Calculated results with some random noise added

Formula  Space group  System  Method  Remark  Binding energy (positive if they attract) (Si_Hf(0) + Sr_Hf(0) → Si_Hf–Sr_Hf(0)) [eV]
monoclinic HfO2  P21/c  Si on Hf's site next to Sr on Hf's site  approximate HSE06  the host may rearrange around Si_Hf–Sr_Hf(0); the host may rearrange around Sr_Hf(0)  2.15